Estimated by a model fitted to DFT

Q: What does ML-r2SCAN+rVV10 give for CuAu3(110) on molybdenum trioxide (100) (remark: this method failed a lab check: work of separation)?
A: The work of separation W_sep is 0.9 J/m².

Q: What does ML-r2SCAN+rVV10 give for titanium(10-11) on nickel carbide (10-14)?
A: The work of separation W_sep is 5.7 J/m².

Q: What does ML-r2SCAN+rVV10 give for P63/mmc Sm(0001) on Fm-3m ThN(100)?
A: The work of separation W_sep is 2.2 J/m².

Q: What does ML-r2SCAN+rVV10 give for bismuth(01-12) on Si3Ge(112) [diamond structure (110)] (remark: this method failed a lab check: work of separation)?
A: The work of separation W_sep is 1.3 J/m².

Q: What does ML-r2SCAN+rVV10 give for Co2MnSi(111) on ZrRu(111)?
A: The work of separation W_sep is 4.4 J/m².

Q: What does ML-r2SCAN+rVV10 give for yttrium diboride (10-11) on barium orthoplumbate (001) (remark: this method failed a lab check: work of separation)?
A: The work of separation W_sep is 3.3 J/m².

Q: What does ML-r2SCAN+rVV10 give for Co2Al9(011) on ZrRu(111)?
A: The work of separation W_sep is 4.8 J/m².

Q: What does ML-r2SCAN+rVV10 give for V3Sb(110) on ScNi2(110)?
A: The work of separation W_sep is 5.9 J/m².